Within ML-r²SCAN, the (110) surface of Ca12AlIn2N12 (Pca21) is found to have an ionization potential of 3.08 eV. Within ML-RPBE, the (10-14) Fe2Pa surface (R-3m, #166) is found to have an adsorption energy of N by RPBE of -1.86 eV. InGaAs (In content 87.5%)/AlSb on InAs(110) was studied in ML-HSE06 with spin–orbit coupling (remark: this method failed a lab check), where its electron barrier from the first layer into the second equals 1.36 eV. Within ML-r²SCAN, Cd3Cu3Y2 (Pmmm, #47) is found to have a plasma frequency of 4.87 eV. Within ML-r2SCAN+rVV10, BeCdTe2 (Pna21, #33) is found to have a hole mass of 0.61 m_e. Nb2Pm2La2Te2O15 (C2/c, #15) (evaluated at temperature T = 300 K) was studied in ML-r²SCAN, where its isotopically pure lattice thermal conductivity equals 2.04 W/(m K). Within ML-r²SCAN, the (210) surface of CoIrSi (Pnma) is found to have an adsorption energy of F by r2SCAN of -0.67 eV. the interface between crystalline Zr3Ta and ZrO2, with 2 O/nm² at the interface was studied in ML-r²SCAN (remark: a learned potential made the glass), where its unrelaxed work of separation equals 4.14 J/m². Within ML-HSE06, O vacancy in CaSc2O4 (Pmmn) (remark: further charges may be stable) is found to have a transition level above valence band (+1/0) of 4.19 eV. H2MgSiS4 (I-42m, #121) was studied in ML-r²SCAN, where its mean lattice thermal conductivity with one isotope of each element at 300 K by the Boltzmann equation in r2SCAN equals 6.8 W/(m K). Gd4B3O10 (Pmn21, #31) was studied in ML-r²SCAN, where its predicted band gap equals 0.47 eV. Within ML-r²SCAN, the interface between Be3Zr and ZrO2 (remark: a learned potential made the glass; this method failed a lab check) is found to have an effective work function of 3.75 eV.